monoclinic Sn2Te3 (C2) / ML-DD-r²SCANH with spin-orbit coupling / predicted band gap: 0.83 eV